Estimated by a model fitted to DFT

When the hydrogen–cadmium complex (H(i)–Cd(Al)) in corundum (aluminium oxide) is calculated with estimated HSE06, the pair binding energy (Cd(Al)^× + H(i)^• -> (Cd(Al)–H(i))^•, isolated defects minus complex) is 0.4 eV.

We ran ML-estimated HSE06 on the carbon–iron complex (C(i)–Fe(Mg)) in magnesium monoxide (MgO) [#225] and found that its pair binding energy (Fermi level at the valence band maximum, isolated defects minus complex) is -2.49 eV.

We ran estimated HSE06 on the vacancy–silicon complex (V(O)–Si(Sn)) in α-tin(II) oxide [#129] and found that its pair binding energy (neutral defects, isolated defects minus complex) is 0.08 eV.

We ran surrogate HSE06 on P on N's site next to a vacancy of Al in wurtzite AlN [P63mc] and found that its pair binding energy (neutral defects, isolated defects minus complex) is 3.4 eV.

When the sulfur–phosphorus complex (S(O)–P(In)) in c-indium sesquioxide is calculated with ML-HSE06, the pair binding energy (P(In)^× + S(O)^× -> (P(In)–S(O))^×, isolated defects minus complex) is 1.14 eV.

We ran estimated HSE06 on Be on Si's site next to interstitial N in 4H-SiC [P63mc] and found that its pair binding energy (Be(Si)^× + N(i)^• -> (Be(Si)–N(i))^•, isolated defects minus complex) is 3.28 eV.

We ran ML-estimated HSE06 on the fluorine–phosphorus complex (F(i)–P(Y)) in cubic yttrium(III) oxide and found that its pair binding energy (P(Y)^•• + F(i)^× -> (P(Y)–F(i))^••, isolated defects minus complex) is 0.37 eV.

When the gallium–tantalum complex (Ga(i)–Ta(Ga)) in β-gallia is calculated with surrogate HSE06, the pair binding energy (neutral defects, isolated defects minus complex) is 0.69 eV.

When a vanadium atom occupying a germanium lattice site adjacent to an arsenic atom occupying a silicon lattice site in zinc-blende Si0.5Ge0.5 [#216] (ordered mixed crystal) is calculated with estimated HSE06, the pair binding energy (neutral defects, isolated defects minus complex) is 1.93 eV.

When the carbon–fluorine complex (C(i)–F(As)) in zinc-blende gallium monoarsenide is calculated with ML-predicted HSE06, the pair binding energy (Fermi level at the conduction band minimum, isolated defects minus complex) is 1.79 eV.

When the yttrium–silicon complex (Y(Sn)–Si(Sn)) in rutile tin(IV) oxide is calculated with ML-estimated HSE06, the pair binding energy (Si(Sn)^• + Y(Sn)^• -> (Si(Sn)–Y(Sn))^••, isolated defects minus complex) is 0.69 eV.

When the scandium–rhenium complex (Sc(Hf)–Re(Hf)) in ordered Hf0.5Zr0.5O2 [#7] (ordered mixed crystal) is calculated with surrogate HSE06, the pair binding energy (Re(Hf)′′′′ + Sc(Hf)′ -> (Re(Hf)–Sc(Hf))′′′′′, isolated defects minus complex) is -0.43 eV.

When the fluorine–manganese complex (F(i)–Mn(B)) in hexagonal boron nitride is calculated with surrogate HSE06, the pair binding energy (Mn(B)′ + F(i)′ -> (Mn(B)–F(i))′′, isolated defects minus complex) is 0.03 eV.

We ran surrogate HSE06 on the iron–chlorine complex (Fe(Zn)–Cl(O)) in wurtzite zinc monoxide [#186] and found that its pair binding energy (neutral defects, isolated defects minus complex) is 0.09 eV.

When the beryllium–sulfur complex (Be(i)–S(Se)) in zinc-blende ZnSe is calculated with ML-HSE06, the pair binding energy (neutral defects, isolated defects minus complex) is 0.28 eV.

We ran estimated HSE06 on Ga on O's site next to Ge on Zn's site in InGaZnO4 [P2/m] (an ordered alloy) and found that its pair binding energy (neutral defects, isolated defects minus complex) is 2.2 eV.

When the niobium–iron complex (Nb(Si)–Fe(Si)) in beta-trisilicon tetranitride is calculated with surrogate HSE06, the pair binding energy (Fe(Si)′ + Nb(Si)^× -> (Fe(Si)–Nb(Si))′, isolated defects minus complex) is 1.07 eV.

We ran surrogate HSE06 on the nickel–lutetium complex (Ni(i)–Lu(Ge)) in argutite (germanium oxide) and found that its pair binding energy (Lu(Ge)′ + Ni(i)^• -> (Lu(Ge)–Ni(i))^×, isolated defects minus complex) is 0.65 eV.

We ran surrogate HSE06 on the manganese–aluminum complex (Mn(i)–Al(Si)) in c-elemental silicon and found that its pair binding energy (Fermi level at the valence band maximum, isolated defects minus complex) is 1.2 eV.

When Ag on Ga's site next to Sb on Ga's site in zinc-blende GaSb [F-43m] is calculated with ML-HSE06, the pair binding energy (neutral defects, isolated defects minus complex) is 1.49 eV.

We ran ML-estimated HSE06 on the beryllium–barium complex (Be(Hf)–Ba(Hf)) in monoclinic hafnium dioxide and found that its pair binding energy (neutral defects, isolated defects minus complex) is 2.59 eV.

When the vacancy–zinc complex (V(Ge)–Zn(Ge)) in germanium-I is calculated with ML-HSE06, the pair binding energy (Zn(Ge)′′ + V(Ge)^× -> (Zn(Ge)–V(Ge))′′, isolated defects minus complex) is 0.99 eV.

When a vacancy of N next to interstitial Ni in wurtzite GaN [P63mc] is calculated with ML-estimated HSE06, the pair binding energy (neutral defects, isolated defects minus complex) is 1.54 eV.

We ran ML-HSE06 on the tantalum–nitrogen complex (Ta(La)–N(O)) in hexagonal lanthanum(III) oxide and found that its pair binding energy (N(O)′ + Ta(La)^•• -> (N(O)–Ta(La))^•, isolated defects minus complex) is 0.88 eV.

We ran ML-HSE06 on the silicon–beryllium complex (Si(i)–Be(Si)) in α-quartz silicon(IV) oxide and found that its pair binding energy (neutral defects, isolated defects minus complex) is 8.96 eV.

We ran ML-HSE06 on the vacancy–chlorine complex (V(Sc)–Cl(O)) in cubic scandium(III) oxide [#206] and found that its pair binding energy (Cl(O)^• + V(Sc)′′′ -> (Cl(O)–V(Sc))′′, isolated defects minus complex) is 2.48 eV.